Surrogate-model predictions

| Crystal | Case | Method | Remark | Ε(+1/0) above the valence band maximum [eV] |
|---|---|---|---|---|
| monoclinic HfO2 | first-neighbour pair formed by a single Ni atom replacing Hf and the N-on-O substitution | estimated HSE06 | shallow levels aren't counted | 2.38 |